Task: estimate the ML-r²SCAN result for AlTl deposited on amorphous SiO$_2$ (remark: a learned potential made the glass; this method failed a lab check).
Answer: effective work function 3.79 eV

Task: estimate the ML-r²SCAN result for Ta3Au on amorphous HfO2 (remark: a learned potential made the glass; this method failed a lab check).
Answer: effective work function 3.84 eV

Q: What does ML-r²SCAN give for crystalline Ru$_3$Co deposited on amorphous HfO$_2$ (remark: a learned potential made the glass; this method failed a lab check)?
A: The effective work function is 4.56 eV.

Q: What does ML-r²SCAN give for crystalline Ta3ZrN4 on amorphous HfO2 (remark: a learned potential made the glass; this method failed a lab check)?
A: The effective work function is 4.47 eV.

Q: What does ML-r²SCAN give for IrZn deposited on amorphous SiO$_2$ (remark: a learned potential made the glass; this method failed a lab check)?
A: The effective work function is 3.99 eV.

Task: estimate the ML-r²SCAN result for Au3Ru on amorphous SiO2 (remark: a learned potential made the glass; this method failed a lab check).
Answer: effective work function 4.80 eV

Task: estimate the ML-r²SCAN result for AlTa deposited on amorphous HfO$_2$ (remark: a learned potential made the glass; this method failed a lab check).
Answer: effective work function 3.58 eV

Q: What does ML-r²SCAN give for Ni$_3$Mo deposited on amorphous Al$_2$O$_3$ (remark: a learned potential made the glass; this method failed a lab check)?
A: The effective work function is 4.40 eV.

Task: estimate the ML-r²SCAN result for In$_3$Mn deposited on amorphous Al$_2$O$_3$, with 7 O/nm² at the interface (remark: a learned potential made the glass; this method failed a lab check).
Answer: effective work function 4.99 eV

Q: What does ML-r²SCAN give for Ti$_3$Mn deposited on amorphous ZrO$_2$ (remark: a learned potential made the glass; this method failed a lab check)?
A: The effective work function is 3.74 eV.

Q: What does ML-r²SCAN give for Cr$_3$W deposited on amorphous SiO$_2$ (remark: a learned potential made the glass; this method failed a lab check)?
A: The effective work function is 4.04 eV.

Q: What does ML-r²SCAN give for W$_3$Nb deposited on amorphous ZrO$_2$ (remark: a learned potential made the glass; this method failed a lab check)?
A: The effective work function is 3.97 eV.

Task: estimate the ML-r²SCAN result for largely disordered Hf$_3$Ba deposited on amorphous Al$_2$O$_3$, with 7 O/nm² at the interface (remark: a learned potential made the glass; this method failed a lab check).
Answer: effective work function 2.97 eV

Task: estimate the ML-r²SCAN result for crystalline TaC deposited on amorphous Al$_2$O$_3$, with 2 O/nm² at the interface (remark: a learned potential made the glass; this method failed a lab check).
Answer: effective work function 4.93 eV

Task: estimate the ML-r²SCAN result for BiBa on amorphous HfO2 (remark: a learned potential made the glass; this method failed a lab check).
Answer: effective work function 3.43 eV

Q: What does ML-r²SCAN give for crystalline Ru$_3$W deposited on amorphous SiO$_2$ (remark: a learned potential made the glass; this method failed a lab check)?
A: The effective work function is 4.48 eV.

Task: estimate the ML-r²SCAN result for largely disordered PdTi deposited on amorphous Al$_2$O$_3$ (remark: a learned potential made the glass; this method failed a lab check).
Answer: effective work function 3.91 eV

Q: What does ML-r²SCAN give for crystalline TiPb deposited on amorphous Al$_2$O$_3$, with 2 O/nm² at the interface (remark: a learned potential made the glass; this method failed a lab check)?
A: The effective work function is 3.93 eV.

Task: estimate the ML-r²SCAN result for V$_3$Pd deposited on amorphous Al$_2$O$_3$ (remark: a learned potential made the glass; this method failed a lab check).
Answer: effective work function 4.14 eV

Task: estimate the ML-r²SCAN result for Fe$_3$Ag deposited on amorphous Al$_2$O$_3$ (remark: a learned potential made the glass; this method failed a lab check).
Answer: effective work function 4.14 eV

Q: What does ML-r²SCAN give for Mg3Ru on amorphous HfSiO4 (remark: a learned potential made the glass; this method failed a lab check)?
A: The effective work function is 3.68 eV.

Q: What does ML-r²SCAN give for crystalline RuTc deposited on amorphous ZrO$_2$ (remark: a learned potential made the glass; this method failed a lab check)?
A: The effective work function is 4.35 eV.

Q: What does ML-r²SCAN give for largely disordered Sc$_3$Ir deposited on amorphous ZrO$_2$, with 7 O/nm² at the interface (remark: a learned potential made the glass; this method failed a lab check)?
A: The effective work function is 3.47 eV.

Task: estimate the ML-r²SCAN result for Cd$_3$Pd deposited on amorphous HfO$_2$ (remark: a learned potential made the glass; this method failed a lab check).
Answer: effective work function 3.91 eV